compound & space group & case & method & remark & result \\
\hline
amorphous Al58La42 oxide & - & - & ML-r2SCAN+rVV10 & a learned potential made the glass & formation energy -3.47 eV/atom \\
a-Si0.6Ge0.4O2/SiGe insulator-semiconductor interface & - & - & ML-r2SCAN with hybrid band edges & a learned potential made the glass; this method failed a lab check & electron barrier 2.39 eV \\
amorphous Tm0.9Zn0.1O1.45 on 4H-SiC & - & - & ML-r2SCAN with hybrid band edges & a learned potential made the glass; this method failed a lab check; 4f levels left out & electron barrier -0.17 eV \\
Al(001)/α-cristobalite-type SiO2(111) stack & - & - & ML-r2SCAN+rVV10 with HSE06 band edges & - & electron barrier 4.20 eV \\
LiAc2CdIrO7 & R-3 & - & ML-DFT (r2SCAN) & - & bulk modulus 130 GPa \\
MgAl2Ti3O10 & P-1 & - & ML-hybrid DFT (HSE06) & - & formation energy -3.12 eV/atom \\
Ti2Pd3Sb & C2/m & - & ML-DFT (r2SCAN) & - & shear modulus 40.0 GPa \\
Re & P63/mmc & dilute Ta solute & ML-DFT (r2SCAN) & - & heat of solution from its element -0.34 eV \\
Sr5Mn4Ni3Au6 & Cm & - & ML-DFT (r2SCAN) & - & plasma frequency 2.30 eV \\
CsRb8AuO & Cmcm & - & ML-DFT (r2SCAN) & - & bulk modulus 8.0 GPa \\
ThAg2Cd(110) surface & Fm-3m & - & an ML model of the study of adsorption in HSE06+D4 (starting from r2SCAN's structures) & - & adsorption energy of CO by HSE06+D4 -2.34 eV \\
Ra2Al3Si5Bi3O21 & P-1 & - & ML-DFT (r2SCAN) & - & static dielectric constant 10.8 \\